F_Se in Mg₂P₂Se₆ (space group R3̄) was studied in ML-hybrid DFT (HSE06) (remark: further charges may be stable), where its transition level above valence band (+1/0) equals 0.7 eV.
Within ML-r2SCAN with HSE06 band edges, V_O in Al₅La₃O₁₂ garnet (remark: further charges may be stable) is found to have a transition level above valence band (+1/0) of 4.0 eV.
Nb_Si in N₄Si₃ (space group Fd3̄m) was studied in ML-r2SCAN with HSE06 band edges (remark: further charges may be stable), where its transition level above valence band (+1/0) equals 3.2 eV.
F_Se in CuLaSe₂ (space group P2₁/c) was studied in ML-hybrid DFT (HSE06) (remark: further charges may be stable), where its transition level above valence band (+1/0) equals 1.7 eV.
Interstitial H in Sr6TiO8 (space group Fm-3m) was studied in ML-DD-RSH-CAM (remark: further charges may be stable), where its transition level above valence band (+1/0) equals 4.7 eV.
F on O's site in Ba2MgSi2O7 (space group P-421m) was studied in ML-hybrid DFT (HSE06) (remark: further charges may be stable), where its transition level above valence band (+1/0) equals 5.2 eV.
Within ML-hybrid DFT (HSE06), P_Si in MoSi₂ (space group P6₂22) (remark: further charges may be stable) is found to have a transition level above valence band (+1/0) of 0.5 eV.
S_Y in KS₄SiY (space group P2₁) was studied in ML-r2SCAN with HSE06 band edges (remark: further charges may be stable), where its transition level above valence band (+1/0) equals 1.2 eV.
H_C in C₁₁H₈AgN₅O₃ (space group P1̄) was studied in ML-DD-RSH-CAM (remark: further charges may be stable), where its transition level above valence band (+1/0) equals 1.0 eV.
Within ML-r2SCAN+rVV10 with HSE06 band edges, Mg_S in MgMn₄S₅ (space group R3̄m) (remark: further charges may be stable) is found to have a transition level above valence band (+1/0) of 1.9 eV.
Teᵢ in B3 BeTe was studied in ML-r2SCAN with HSE06 band edges (remark: further charges may be stable), where its transition level above valence band (+1/0) equals 0.4 eV.
Within ML-r2SCAN with HSE06 band edges, Dy_Li in As₂CeLi₃ (space group P3̄m1) (remark: further charges may be stable; 4f levels left out) is found to have a transition level above valence band (+1/0) of 0.8 eV.